Estimated by a model fitted to DFT

1. monoclinic HfO2, C_Hf-In_Hf pair: estimated HSE06 charge-neutral pair binding energy 0.97 eV
2. 4H-SiC, defect pair of beryllium incorporated on the silicon sublattice and vanadium incorporated on the silicon sublattice: ML-predicted HSE06 binding energy (positive if they attract) (Be_Si(-2) + vanadium_Si(-1) → Be_Si–vanadium_Si(-3)) -0.84 eV
3. wurtzite GaN, Be on Ga's site next to La on Ga's site: estimated HSE06 binding energy in the neutral charge state 0.86 eV
4. silicon, interstitial Li paired with a Na atom at an interstitial site: estimated HSE06 fixed-charge binding energy for Li_i(+1) + Na_i(+1) + 2 e⁻ → Li_i–Na_i(0) 0 eV
5. θ-Al2O3 in C2/m, Lu_Al-P_Al pair: surrogate HSE06 (remark: shallow levels aren't counted) transition level above valence band (0/-2) 5.69 eV
6. monoclinic ZrO2, substitutional chlorine on the oxygen sublattice next to niobium substituting for zirconium: estimated HSE06 binding energy (positive if they attract) (Cl_O(+1) + Nb_Zr(+1) → Cl_O–Nb_Zr(+2)) -0.09 eV
7. diamond, Ba_C-Ni_i complex: ML-estimated HSE06 (remark: shallow levels aren't counted) E(-1/-2) − E_VBM 4.75 eV